Approximate values from a learned model for real and hypothetical materials (not calculations):

We ran ML-DFT (r2SCAN) on Sr2Ca2GaSi (No. 99) and found that its stiffness coefficient c44 is 18.4 GPa.
We ran ML-DFT (r2SCAN) on Zr3Mn8Cu (No. 160) and found that its stiffness coefficient c44 is 57.1 GPa.
When Y2Br3 (No. 71) is calculated with ML-DFT (r2SCAN), the stiffness coefficient c44 is 9.7 GPa.
When Cu3Au12In (No. 123) is calculated with ML-DFT (r2SCAN), the stiffness coefficient c44 is 28.4 GPa.
We ran ML-DFT (r2SCAN) on Ni3Ga2Ge2 (No. 71) and found that its stiffness coefficient c44 is 57.8 GPa.
We ran ML-r2SCAN+rVV10 on Eu4Si3Br2 (P21/c) and found that its stiffness coefficient c44 is 25.8 GPa.
We ran ML-DFT (r2SCAN) on Ti2PtAuAl4 (Amm2) and found that its stiffness coefficient c44 is 64.0 GPa.
We ran ML-DFT (r2SCAN) on HfSc7Fe3Ni12B21 (No. 65) and found that its stiffness coefficient c44 is 143.0 GPa.
When Mg2Pd4AlSi (No. 123) is calculated with ML-DFT (r2SCAN), the stiffness coefficient c44 is 67.3 GPa.
We ran ML-DFT (r2SCAN) on CaAl (No. 221) and found that its stiffness coefficient c44 is 50.8 GPa.
When Ca3Au2Zn2Sb4 (No. 164) is calculated with ML-DFT (r2SCAN), the stiffness coefficient c44 is 19.6 GPa.
We ran ML-DFT (r2SCAN) on MgAgTi(PO4)3 (R3c) and found that its stiffness coefficient c44 is 54.9 GPa.
When Ba3CaCoO6 (R-3c) is calculated with ML-r2SCAN+U, the stiffness coefficient c44 is 47.0 GPa.
When Sc3Cu4Al2 (F-43m) is calculated with ML-DFT (r2SCAN), the stiffness coefficient c44 is 65.5 GPa.
We ran ML-DFT (r2SCAN) on CaZn6Al (No. 123) and found that its stiffness coefficient c44 is 30.2 GPa.
We ran ML-r2SCAN+rVV10 on Y5GaTe4 (No. 148) and found that its stiffness coefficient c44 is 40.6 GPa.
We ran ML-DFT (r2SCAN) on YVGe (No. 139) and found that its stiffness coefficient c44 is 62.3 GPa.
We ran ML-DFT (r2SCAN) on Pd8Sb2Sn (No. 12) and found that its stiffness coefficient c44 is 46.2 GPa.
We ran ML-DFT (r2SCAN) on WNi9Ga2 (No. 123) and found that its stiffness coefficient c44 is 139.6 GPa.
We ran ML-DFT (r2SCAN) on LiZr3O (No. 221) and found that its stiffness coefficient c44 is 63.9 GPa.
We ran ML-r2SCAN+rVV10 on Y4Bi3As (No. 65) and found that its stiffness coefficient c44 is 39.7 GPa.
When La2InGa (P4/mmm) is calculated with ML-DFT (r2SCAN), the stiffness coefficient c44 is 40.5 GPa.
When Ca2MnAg (No. 225) is calculated with ML-DFT (r2SCAN), the stiffness coefficient c44 is 24.8 GPa.
We ran ML-DFT (r2SCAN) on Sr3La7 (No. 12) and found that its stiffness coefficient c44 is 14.6 GPa.
When CaPd2Al9 (No. 141) is calculated with ML-DFT (r2SCAN), the stiffness coefficient c44 is 38.0 GPa.
When Y7Zn28Ga3Pd2 (Pm) is calculated with ML-DFT (r2SCAN), the stiffness coefficient c44 is 49.5 GPa.
We ran ML-DFT (r2SCAN) on Cu3Ni4Ru9Rh8 (Cmm2) and found that its stiffness coefficient c44 is 138.2 GPa.
When Zn2Mg2GeGa (No. 187) is calculated with ML-DFT (r2SCAN), the stiffness coefficient c44 is 19.1 GPa.
When Ca2Sc2CBi2 (I4/mmm) is calculated with ML-DFT (r2SCAN), the stiffness coefficient c44 is 25.8 GPa.
When CaAgW2O8 (P-1) is calculated with ML-DFT (r2SCAN), the stiffness coefficient c44 is 37.3 GPa.
When RbAgCl2 (No. 63) is calculated with ML-r2SCAN+rVV10, the stiffness coefficient c44 is 8.3 GPa.
When In2GeS4 (No. 63) is calculated with ML-DFT (r2SCAN), the stiffness coefficient c44 is 23.2 GPa.